Values estimated by a neural network for materials that may not exist (not first-principles results).

Q: What does ML-DFT (r2SCAN) give for La$_{3}$PtZn [#12]?
A: The interband imaginary permittivity ε″ at 2 eV is 18.8.

Q: What does ML-DFT (r2SCAN) give for ZrPtIn4 [Amm2]?
A: The interband imaginary permittivity ε″ at 2 eV is 27.5.

Q: What does ML-DFT (r2SCAN) give for LaZn$_{5}$ [#191]?
A: The interband imaginary permittivity ε″ at 2 eV is 28.5.

Task: estimate the ML-DFT (r2SCAN) result for HfZr$_{6}$Ta$_{2}$Ti$_{3}$N$_{12}$ [#12].
Answer: interband imaginary permittivity ε″ at 2 eV 2.25

Q: What does ML-DFT (r2SCAN) give for Ba2Al4SnGe3 [P-4m2]?
A: The interband imaginary permittivity ε″ at 2 eV is 20.9.

Q: What does ML-DFT (r2SCAN) give for TiBe$_{2}$Ga$_{8}$Co$_{6}$ [#2]?
A: The interband imaginary permittivity ε″ at 2 eV is 19.2.

Q: What does ML-DFT (r2SCAN) give for V$_{6}$Rh$_{5}$Pt [#71]?
A: The interband imaginary permittivity ε″ at 2 eV is 41.2.

Q: What does ML-r2SCAN+rVV10 give for CaYSb [I4/mmm]?
A: The interband imaginary permittivity ε″ at 2 eV is 4.83.